# Properties predicted by machine learning for known or invented materials

With ML-DFT (r2SCAN), we obtain for InHSeS(110) [I-42d] a surface formation energy of 0.29 J/m^2.
Calculations on the (212) surface of Sc12Ti5N18 [P-1] with ML-DFT (r2SCAN) yield a surface formation energy of 1.32 J/m^2.
Calculations on Ir<sub>8</sub>Ga<sub>2</sub>In<sub>5</sub>MgY<sub>3</sub>(10-12) [P-31m] with ML-DFT (r2SCAN) yield a surface formation energy of 1.40 J/m^2.
With ML-r²SCAN+rVV10, we obtain for a (211) slab of germanium(IV) sulfide (GeS<sub>2</sub>) [I-43m] a surface formation energy of 0.47 J/m^2.